Approximate values from a learned model (not calculations)

| Formula | Symmetry | Case | Functional | Surface energy σ [J/m²] |
|---|---|---|---|---|
| HfTa4Zn3Te2N6 | R3 | (11-20) surface | ML-r2SCAN+rVV10 | 1.56 |